Machine-learning estimates for known or invented materials (not simulated directly).

(001) tetragonal YBiSc2Lu4O12 surface in #111; ML-DFT-r2SCAN; valence band maximum below the vacuum level 4.87 eV
half-Heusler ZrRhSb (110); ML-DFT-r2SCAN; valence band maximum below the vacuum level 4.10 eV
Ag2ZnSnS4 in I-42m, (001) surface; ML-r²SCAN+rVV10; valence band maximum below the vacuum level 5.27 eV
CdTi$_3$O$_7$ (001) in P2$_1$/m, no. 11; ML-DFT-r2SCAN; valence band maximum below the vacuum level 6.80 eV
Cd$_{14}$SnSe$_{16}$ (010) in Pma2, no. 28; ML-r²SCAN+rVV10; valence band maximum below the vacuum level 5.87 eV
Sr2GeO4 in P21/c, (100) surface; ML-DFT-r2SCAN; valence band maximum below the vacuum level 5.05 eV
Ca$_2$ZrS$_4$ (111) in Pbam, no. 55; ML-r²SCAN+rVV10; valence band maximum below the vacuum level 5.37 eV
GdTaO4 in Pbcn, (110) surface; ML-r²SCAN+rVV10; valence band maximum below the vacuum level 6.51 eV